ML-HSE06 hybrid DFT gives monoclinic Cs2C2O4 (cesium oxalate) (space group P21/c) an optical dielectric constant of 2.4.
ML-r2SCAN meta-GGA predicts that Sr2Ca4Bi2Te3O8 (space group Imm2) has an optical dielectric constant calculated with r2SCAN of 7.1.